Within ML-DFT (r2SCAN), Cu6AuGa2 [Immm] is found to have an unscreened plasma energy of the conduction electrons of 6.6 eV. RuPt2Ga2 [C2/m] was studied in ML-DFT (r2SCAN), where its unscreened plasma energy of the conduction electrons equals 4.1 eV. Pt₄Rh₃ [No. 71] was studied in ML-DFT (r2SCAN), where its unscreened plasma energy of the conduction electrons equals 7.5 eV. Zn₁₀MoSc [No. 47] was studied in ML-DFT (r2SCAN), where its unscreened plasma energy of the conduction electrons equals 3.3 eV. SnScB₂ [No. 38] was studied in ML-DFT (r2SCAN), where its unscreened plasma energy of the conduction electrons equals 5.4 eV. Within ML-DFT (r2SCAN), Ca₄Mn₄ZrY [No. 123] is found to have an unscreened plasma energy of the conduction electrons of 2.0 eV. Within ML-DFT (r2SCAN), CuNi₃Ca₂Si₄ [No. 115] is found to have an unscreened plasma energy of the conduction electrons of 5.1 eV. Co₂Ca₂Ge₂B [No. 12] was studied in ML-DFT (r2SCAN), where its unscreened plasma energy of the conduction electrons equals 2.8 eV. In₄Ag₃Sr₂Ge [No. 115] was studied in ML-DFT (r2SCAN), where its unscreened plasma energy of the conduction electrons equals 4.7 eV. Within ML-DFT (r2SCAN), Nb₄BiIrSc₂ [No. 38] is found to have an unscreened plasma energy of the conduction electrons of 2.7 eV. Within ML-DFT (r2SCAN), Sr4Nb3Ga [P4/mmm] is found to have an unscreened plasma energy of the conduction electrons of 2.8 eV. Within ML-DFT (r2SCAN), Au₃Ca₂As [No. 69] is found to have an unscreened plasma energy of the conduction electrons of 3.5 eV.